# Learned estimates of DFT results for materials that may not exist (not simulated directly)

We ran ML-r²SCAN+rVV10 on a-Nb$_{29}$Te$_{24}$Se$_{47}$ (remark: a learned potential made the glass) and found that its mean coordination number is 4. When CHfNi$_2$ [P4/mmm] is calculated with ML-r²SCAN, the formation energy per atom including spin-orbit coupling is -0.3 eV per atom. We ran ML-r²SCAN on AuSiAs [R3m] (at 300 K) and found that its lattice thermal conductivity of a polycrystal with 100 nm grains is 8 W m-1 K-1. When GaRhTiV [F-43m] is calculated with ML-r²SCAN+rVV10 and r²SCAN, the mean LO phonon frequency ω$_{LO}$ is 37 meV. When FeNiAlZn [I-4m2] is calculated with ML-r²SCAN, the log-log slope of magnetic moment versus volume is 1.2. We ran ML-r²SCAN on B$_2$IrN$_2$RhY$_2$ [P-4m2] and found that its ε$_2$^inter(0.75 eV) is 13. We ran ML-r²SCAN+U+rVV10 on Tl3MnCl5 [I4/mcm] and found that its log-log slope of magnetic moment versus volume is 0.0. When IrRh$_2$Ta$_3$ [P4/mmm] is calculated with ML-r²SCAN, the density of electronic states at ε$_F$ is 0.7 per eV per atom.